Surrogate-model predictions

Calculations on Pm-3m Na3OCl(100) on Pm-3m Ca3BiN(100) with ML-estimated r²SCAN+rVV10 yield a work of interfacial separation of 1.15 J/m^2.
Calculations on fcc Pb(100) on an orthorhombic CaZrO3(010) substrate with ML-estimated r²SCAN+rVV10 (remark: this method failed a lab check: work of separation) yield a work of interfacial separation of 0.55 J/m^2.
Calculations on cubic BaMoO3(110) on an orthorhombic Sb2Se3(101) substrate with ML-estimated r²SCAN+rVV10 (remark: this method failed a lab check: work of separation) yield a work of interfacial separation of 0.68 J/m^2.
With ML-estimated r²SCAN+rVV10, we obtain for TiAl-terminated Ti3AlN(111) with a Mg(0001) overlayer (remark: this method has passed no lab check, and failed one on pairs that react) a work of separation (WoS) of 2.19 J/m^2.
Calculations on MAX-phase Zr2InN(0001) on a D03 Fe3Si(100) substrate with ML-estimated r²SCAN+rVV10 yield a work of interfacial separation of 4.24 J/m^2.
Calculations on α-Ga(100) on a rhombohedral Al4C3(0001) substrate with ML-estimated r²SCAN+rVV10 (remark: this method failed a lab check: work of separation) yield a work of interfacial separation of 0.84 J/m^2.
Calculations on orthorhombic CaAg(010) on a CsCl-type LiTl(100) substrate with ML-estimated r²SCAN+rVV10 yield a work of interfacial separation of 1.2 J/m^2.
With ML-estimated r²SCAN+rVV10, we obtain for hexagonal BaAg5(10-10) on a cubic GaAs(100) substrate (remark: this method failed a lab check: work of separation) a work of interfacial separation of 1.49 J/m^2.
With ML-estimated r²SCAN+rVV10, we obtain for cubic HfN(100) on a tetragonal PdS(101) substrate (remark: this method failed a lab check: work of separation) a work of interfacial separation of 2.15 J/m^2.
Calculations on cubic PtAl(110) on a tetragonal TeO2(110) substrate with ML-estimated r²SCAN+rVV10 (remark: this method failed a lab check: work of separation) yield a work of interfacial separation of 1.48 J/m^2.
With ML-estimated r²SCAN+rVV10, we obtain for tetragonal SrS2(112) on an orthorhombic Sr3Sn2O7(100) substrate a work of interfacial separation of 0.77 J/m^2.
With ML-estimated r²SCAN+rVV10, we obtain for rhombohedral Fe2O3(01-12) on a pyrochlore Ca2Ta2O7(100) substrate a work of interfacial separation of 1.28 J/m^2.